Read every value below as a machine-learned estimate of what the stated method would give, not as a calculation or measurement. Some random noise has been added.

Result for a film of Pd(111) on rock salt-type NbN(001) with an amount of O equivalent to 1/2 ML at the interface (remark: this method has passed no lab check, and failed one on pairs that react), estimated r2SCAN+rVV10 level, interfacial work of separation: 1.3 J/m2.
System: the Zn(0001)/CrB-type NbB(111) junction incorporating O at a dose of 6.1e14 cm^-2 (remark: not checked against measurements); functional: estimated r2SCAN; work of separation (relaxed, with the impurity staying on whichever surface gives the lower energy): 0.79 J/m².
If you need the interfacial work of separation (both surfaces relaxed, impurity retained by the one that binds it more strongly) for an overlayer of Rh(001) on HfO2(-111) (baddeleyite structure) with C at 13.7 atoms per nm² at the buried interface (remark: this method failed a lab check: a work of adhesion's change between two substrates), estimated r2SCAN+rVV10 gives about 0.5 J/m².
For the Tl(0001)/B-ended TaB2(0001) (aluminium diboride structure) interface with an amount of N equivalent to 0.57 ML (remark: this method has passed no lab check, and failed one on pairs that react), the estimated r2SCAN+rVV10 relaxed work of separation (impurity left on the energetically preferred surface) is 1.5 J/m2.
The estimated r2SCAN number for the interfacial work of separation of Al(111)/B-ended aluminium diboride-type ZrB2(0001) with 6.6e14 atoms/cm² of Al between film and substrate (remark: not checked against measurements) is 1.81 J/m2.
In the case of an overlayer of In(101) on TiSi-ended Ti5Si3(10-11) (Mn5Si3 structure) with N at 1.42 monolayer coverage at the buried interface (remark: this method has passed no lab check, and failed one on pairs that react), the separation energy per unit area (after relaxation, impurity kept on the side that minimizes the energy) from estimated r2SCAN+rVV10 is 1.3 J/m2.
Next is a film of Pb(111) on Sr-ended cubic perovskite-type SrVO3(001) with a sheet density of 2.7e14 C atoms per cm² at the interface (remark: not checked against measurements), where estimated r2SCAN puts the relaxed separation energy per unit area at 0.48 J/m².
